Estimates, from a fitted model

# ML-estimated band gap [electronvolts]; ML-estimated thermal conductivity λ [W/(m K)]; ML-estimated bulk modulus [GPa]
BaCu$_2$Ge$_{0.92}$Si$_{0.08}$S$_4$ (P3$_1$21, No. 152): 2.56 0.9 67
ScTeAs: 0.44 2.6 73
SbPdClO$_2$: 1.84 3.0 33.1
K$_2$GeAs$_2$S$_6$: 2.13 1.1 18.7
Rb$_3$Bi$_{1.7}$Sb$_{0.3}$Br$_9$: 2.45 0.28 13.9
Rb$_3$Bi$_{0.43}$Sb$_{1.57}$Br$_9$ (P$\bar{3}$m1, No. 164): 2.38 0.31 13.7
Ga$_{0.7}$In$_{0.3}$As$_{0.35}$P$_{0.65}$: 1.86 7.5 77
ZrNa$_2$TeO$_6$: 3.64 3.7 138
IrSi$_{0.97}$Ge$_{0.03}$Se (P2$_1$/c, No. 14): 1.19 10 161
Sm$_{1.9}$Gd$_{0.1}$Te$_3$: 0.67 0.79 57
Na$_2$ZnSiS$_4$ (I$\bar{4}$2d, No. 122): 3.92 1.6 38.3
InNa$_5$Se$_4$: 2.59 1.4 25.4
Ag$_{0.94}$Li$_{0.06}$BiS$_2$: 0.91 0.40 53
GaSb$_{0.06}$P$_{0.94}$: 2.07 31 84
Ge$_{0.25}$Mn$_{0.75}$O (P2$_1$3, No. 198): 2.97 3.0 98
ScAgS$_2$: 2.07 1.4 69